A fitted model's guesses for known or invented materials (not simulated directly).

[ML-r²SCAN+rVV10 with HSE06 band edges] 1L MoSe2 on a Ti2CCl2 electrode (remark: this method failed a lab check): φBn = 0.9 eV
[ML-r²SCAN+rVV10 with HSE06 band edges] 1L WSi2N4 on a ZrSiTe electrode (remark: this method failed a lab check): φBn = 1.9 eV
[ML-r²SCAN+rVV10 with HSE06 band edges] 1L MoSe2 on a Ti(10-11) electrode (remark: this method failed a lab check): φBn = 0.9 eV
[ML-r²SCAN+rVV10 with HSE06 band edges] monolayer PtS2 on 1T-TaS2 (remark: this method failed a lab check): φBn = 1.0 eV
[ML-r²SCAN+rVV10 with HSE06 band edges] monolayer SnSe2 on PdBi2 (remark: this method failed a lab check): φBn = 0.1 eV
[ML-r²SCAN+rVV10 with HSE06 band edges] 1L MoS2 on a ZrSiSe electrode (remark: this method failed a lab check): φBn = 0.8 eV
[ML-r²SCAN+rVV10 with HSE06 band edges] 1L α-In2Se3 (tetrahedral In down) on a HfTe2 electrode (remark: this method failed a lab check): φBn = 0.9 eV
[ML-r²SCAN+rVV10 with HSE06 band edges] 1L Bi2Se3 on a RuAl(110) electrode (remark: this method failed a lab check): φBn = -0.5 eV
[ML-r²SCAN+rVV10 with HSE06 band edges] monolayer PdSe2 on Pd(110) (remark: this method failed a lab check): φBn = 1.1 eV
[ML-r²SCAN+rVV10 with HSE06 band edges] 1L BiOCl on a TiN(110) electrode (remark: this method failed a lab check): φBn = -0.4 eV
[ML-r²SCAN+rVV10 with HSE06 band edges] 1L GaTe on a VTe2 electrode (remark: this method failed a lab check): φBn = 1.2 eV
[ML-r²SCAN+rVV10 with HSE06 band edges] 1L phosphorene on a Td-WTe2 electrode (remark: this method failed a lab check): φBn = 0.9 eV
[ML-r²SCAN+rVV10 with HSE06 band edges] 1L PtSe2 on an As(01-12) electrode (remark: this method failed a lab check): φBn = 0.6 eV
[ML-r²SCAN+rVV10 with HSE06 band edges] 1L Bi2Te3 on a ZrSiTe electrode (remark: this method failed a lab check): φBn = -0.1 eV
[ML-r²SCAN+rVV10 with HSE06 band edges] monolayer GeS on Cr(110) (remark: this method failed a lab check): φBn = 1.2 eV
[ML-r²SCAN+rVV10 with HSE06 band edges] 1L SnO on a Ni(100) electrode (remark: this method failed a lab check): φBn = 1.9 eV